Estimates, from a fitted model

Note that the room-temperature ML-estimated bulk modulus B of Ga2NiSe4 is 39.0 GPa. Note that the room-temperature ML-estimated bulk modulus B of BeFe2As2 is 84 GPa. Note that the room-temperature ML-estimated bulk modulus B of Na0.78Ca0.22Mg0.46Ti0.54Si2O6 is 111 GPa. Note that the room-temperature ML-estimated bulk modulus B of Mn2Cr2O7 is 111 GPa.